Estimated by a model fitted to DFT

- Li2CeN2(0001) grown on Rb2PtS2(011): ML-estimated r2SCAN+rVV10 work of separation 0.5 J/m²
- TiB2(0001) grown on BaI2(001): ML-estimated r2SCAN+rVV10 (remark: this method failed a lab check: work of separation) work of separation 1.2 J/m²
- Ag3Sn(100) grown on CaZrO3(001): ML-estimated r2SCAN+rVV10 (remark: this method failed a lab check: work of separation) work of separation 0.7 J/m²
- CoSn(0001) grown on Zr2N2S(0001): ML-estimated r2SCAN+rVV10 (remark: this method failed a lab check: work of separation) work of separation 2.4 J/m²
- tetragonal MoO2(100) grown on LaS(100): ML-estimated r2SCAN+rVV10 work of separation 1.9 J/m²
- ErMg(110) grown on Tc(0001): ML-estimated r2SCAN+rVV10 work of separation 3.4 J/m²
- TaC(100) grown on PbS(100): ML-estimated r2SCAN+rVV10 (remark: this method failed a lab check: work of separation) work of separation 0.8 J/m²
- Pd3B(001) grown on BiAlO3(11-20): ML-estimated r2SCAN+rVV10 (remark: this method failed a lab check: work of separation) work of separation 2.1 J/m²
- Pt(111) grown on Au(110): ML-estimated r2SCAN+rVV10 work of separation 2.9 J/m²
- Cs2O(10-14) grown on LaOF(001): ML-estimated r2SCAN+rVV10 work of separation 1.1 J/m²
- K2Se3(100) grown on InAs(110): ML-estimated r2SCAN+rVV10 work of separation 0.6 J/m²
- P-3m1 Ta2C(01-11) on Fm-3m Rb2Se(110): ML-estimated r2SCAN+rVV10 (remark: this method failed a lab check: work of separation) work of separation 1.1 J/m²